Estimates, from a fitted model

# ML-estimated mean atomic volume [Å^3]; ML-estimated formation enthalpy [eV/atom]; ML-estimated compression modulus [GPa]
Ga2CN2O2 is 12.93, -1.12, 90
H4MgPtSr is 12.67, -0.57, 53
Al3BiCO14Y4 is 11.73, -3.16, 150
MoCaCO5 is 12.13, -2.24, 80
Ag2MnAs2Se5 is 22.3, -0.29, 50
BiRbC2F8 is 15.54, -2.06, 16
Cs0.5Rb0.5V3Se2O12 is 14.45, -1.87, 43
K2Te3Mo3O16 is 15.15, -1.73, 41
C8H2Br4Na2O6Pb is 16.81, -0.76, 17
Tb0.7Gd0.3 is 32.1, -0.08, 39
W3LiRbO10 is 13.76, -2.27, 71
PbAg4S2O10 is 13.82, -1.01, 63
Er4Si2Se3O7 is 14.92, -3.13, 120
H9Pb2IC4O2Cl2 is 14.55, -0.40, 15
Re6Na4S11 is 19.73, -0.78, 52
Mo3VO9 is 11.84, -2.11, 130
BaNiCr2O8 (C2/m) is 13.92, -2.03, 52
BaFVP2O9 is 13.80, -2.74, 52
Sm5Zn3Ga3B4Ru6 is 16.37, -0.55, 130
monoclinic ReBa2LiN4 (P2_1/m, no. 11) is 16.98, -0.93, 72
Sc0.4Mn0.98Fe1.61O4 is 11.05, -2.13, 160
Tm2BSbP2 is 20.8, -0.95, 90
Co4H12C4S3N8O7 is 11.03, -0.50, 26
NaAuI4 (P21/c) is 36.9, -0.50, 14
GaVO4 is 11.91, -2.29, 110
ZnH4C4N8 is 11.47, 0.05, 22
NdSb4HO12 is 12.32, -1.93, 130
Mo3K4C3Se4N3O10 is 19.31, -1.30, 19
Ho2NdLi2OF9 is 12.25, -4.02, 90
NaZn4AsO7 is 12.37, -1.78, 90
MnH4C4O6 is 10.72, -1.00, 26
TlNaGe2H2O4 is 15.36, -1.23, 24